Compound & Space group & Method & Electronic density of states at the Fermi level N(EF) [per eV per atom] \\
\hline
LaYCu2Au & No. 12 & ML-r²SCAN & 0.69 \\